crystal	theory	remark	work of separation [J/m2]
ScAl3N4 (010) [wurtzite (11-20)] on top of bcc W (110)	ML-r2SCAN+rVV10	this method failed a lab check	2.9